Estimates, from a fitted model

Columns: ML-estimated band gap [eV]; ML-estimated shear modulus [gigapascals]
Mn4As2Cl3 is 2.19, 18.6
CoBiSAs is 0.37, 41.3
GdBe3Cd3AgTe8 is 1.50, 19.2
Cs2AgIn0.46Sb0.54Br6 is 2.23, 9.3
Y0.98Gd0.02SeBO2 is 3.37, 19.7
Ag0.18Zr0.92Nb0.08S2 is 0.87, 29.3
Ba0.85Zr0.15F2 is 4.99, 24.3
LaO4RbTi is 4.15, 49.2
O0.1S0.9F6 is 7.64, 3.24
SnZr0.44Ti0.56Se3 is 0.72, 18.7
Bi3O4F is 2.95, 26.2
Ca3Mg2N6Sr4 is 2.31, 42.4
Cr2In3Te3Br9 is 1.73, 10.1
CaSnGeO5 (C2/c) is 4.41, 53
VTi0.03Sn0.97PO5 is 1.65, 37.7
Cu1.2K0.8GeTeSe2 is 1.20, 13.9